Machine-learning estimates, not calculations

monoclinic Ga2O3, Se–Mg defect pair (Se_{O}–Mg_{Ga}); estimated DFT-HSE06; pair binding energy (positive means attraction) for Mg_{Ga}^{-1} + Se_{O}^{+2} ⇌ (Mg_{Ga}-Se_{O})^{+1} 1.02 eV
w-AlN, Sr–Na defect pair (Sr_{Al}–Na_{Al}); ML-predicted DFT-HSE06; pair binding energy (positive means attraction) for Na_{Al}^{-1} + Sr_{Al}^{0} ⇌ (Na_{Al}-Sr_{Al})^{-1} 0.71 eV
wurtzite GaN [P63mc], Ga–Ca defect pair (Ga_{N}–Ca_{Ga}); ML-estimated DFT-HSE06; pair binding energy (positive means attraction) for Ca_{Ga}^{-1} + Ga_{N}^{+2} ⇌ (Ca_{Ga}-Ga_{N})^{+1} 1.86 eV
bixbyite In2O3 [Ia-3], N on O's site next to Ti on In's site; ML-DFT-HSE06; pair binding energy (positive means attraction) for Fermi energy at the conduction band edge 0.55 eV
monoclinic HfO2, Sn–As defect pair (Sn_{Hf}–As_{O}); estimated DFT-HSE06; pair binding energy (positive means attraction) for neutral pair from neutral constituents 0.63 eV
zinc-blende CdTe, Zn–Br defect pair (Zn_{Cd}–Br_{Te}); ML-DFT-HSE06; pair binding energy (positive means attraction) for Br_{Te}^{+1} + Zn_{Cd}^{0} ⇌ (Br_{Te}-Zn_{Cd})^{+1} 0.08 eV
alpha-OSn, Li–Hf defect pair (Li_{i}–Hf_{Sn}); estimated DFT-HSE06; pair binding energy (positive means attraction) for Hf_{Sn}^{0} + Li_{i}^{+1} ⇌ (Hf_{Sn}-Li_{i})^{+1} 0.06 eV
zircon-type HfO4Si, vacancy–Ge defect pair (Va_{Si}–Ge_{Si}); surrogate DFT-HSE06; pair binding energy (positive means attraction) for Ge_{Si}^{0} + Va_{Si}^{-4} ⇌ (Ge_{Si}-Va_{Si})^{-4} 0 eV
HfZrO4 [Pc], B on Hf's site next to interstitial Mn, an ordered alloy; estimated DFT-HSE06; pair binding energy (positive means attraction) for B_{Hf}^{-1} + Mn_{i}^{+4} ⇌ (B_{Hf}-Mn_{i})^{+3} 3.18 eV
zinc-blende GaAs [F-43m], N on As's site next to Nb on Ga's site; ML-predicted DFT-HSE06; pair binding energy (positive means attraction) for neutral pair from neutral constituents 0.5 eV
rutile SnO2 [P42/mnm], Mn on Sn's site next to Si on Sn's site; ML-DFT-HSE06; pair binding energy (positive means attraction) for Mn_{Sn}^{-1} + Si_{Sn}^{0} ⇌ (Mn_{Sn}-Si_{Sn})^{-1} 0.17 eV
cubic Y2O3 [Ia-3], Ge on Y's site next to interstitial K; ML-predicted DFT-HSE06; pair binding energy (positive means attraction) for Ge_{Y}^{-1} + K_{i}^{+1} ⇌ (Ge_{Y}-K_{i})^{0} 0.77 eV
diamond-cubic Ge [Fd-3m], Cl–Zr defect pair (Cl_{i}–Zr_{Ge}); estimated DFT-HSE06; pair binding energy (positive means attraction) for Fermi energy at the valence band edge 0.59 eV
monoclinic ZrO2 [P21/c], interstitial C next to interstitial F; ML-estimated DFT-HSE06; pair binding energy (positive means attraction) for neutral pair from neutral constituents 2.57 eV
hexagonal La2O3, Sr–Cl defect pair (Sr_{La}–Cl_{O}); estimated DFT-HSE06; pair binding energy (positive means attraction) for neutral pair from neutral constituents 4.89 eV
diamond cubic Si [Fd-3m], Mg on Si's site next to interstitial C; ML-estimated DFT-HSE06; pair binding energy (positive means attraction) for Mg_{Si}^{0} + C_{i}^{0} ⇌ (Mg_{Si}-C_{i})^{0} 2.05 eV